compound & symmetry & method & average sound velocity [km s⁻¹] \\
\hline
Pt3O2(BO3) & P2/m & ML-r2SCAN+U & 2.73 \\
Sc10SnSb6PPb5 & P4/mmm & ML-DFT-r2SCAN & 2.46 \\
Mg8Rh2Cu & C2/m & ML-DFT-r2SCAN & 2.81 \\
Cs2KSr3In2As5 & R-3m & ML-r2SCAN+rVV10 & 2.17 \\
BaCa2Zn4 & Immm & ML-DFT-r2SCAN & 1.86 \\
Zr2MgC & P6_3/mmc & ML-DFT-r2SCAN & 3.24 \\
Zr3Ti2Zn10Ga5Ge20 & Pmc2_1 & ML-DFT-r2SCAN & 3.23 \\
Sc2Ta3Ge4 & P41212 & ML-DFT-r2SCAN & 3.49 \\